1. SrO₂ (001) (I4/mmm)/HfO₂ (101) (P4₂/nmc) junction: ML-r2SCAN+rVV10 interface dipole Δ -1.14 eV
2. KAuO₂ (011) (Pmmm)/InSb (111)B (F4̄3m) junction, coincidence cell 2: ML-r2SCAN+rVV10 interface dipole Δ -0.54 eV
3. V (110) (Im3̄m)/LaSb₅O₁₂ (101̄4) (R3̄m) junction: ML-r2SCAN+rVV10 interface dipole Δ 0.88 eV
4. ZnTe (110) (F4̄3m)/In₄Sn₃O₁₂ (001) (P1̄) junction: ML-r2SCAN+rVV10 interface dipole Δ -0.24 eV
5. Si₂N₂O (110) (Cmc2₁)/Ga₂O₃ (100) (C2/m) junction: ML-r2SCAN+rVV10 interface dipole Δ 1.05 eV
6. PtSe₂ (0001) (P3̄m1)/Cs₂O (0001) (R3̄m) junction, coincidence cell 2: ML-r2SCAN+rVV10 interface dipole Δ 3.22 eV
7. Si (111) (Fd3̄m)/AgGaSe₂ (101) (I4̄2d) junction: ML-r2SCAN+rVV10 interface dipole Δ -0.03 eV
8. InP (110) (F4̄3m)/InGaN₂ (100) (Pmc2₁) [wurtzite (11-20)] junction: ML-r2SCAN+rVV10 interface dipole Δ 0.39 eV